# Properties predicted by machine learning for possibly hypothetical materials (not first-principles results)

With ML-r²SCAN, we obtain for melt-quenched amorphous Hf20Zr14Si66 (at.%) (remark: a learned potential made the glass) an energy of formation from the elements of -0.3 eV per atom.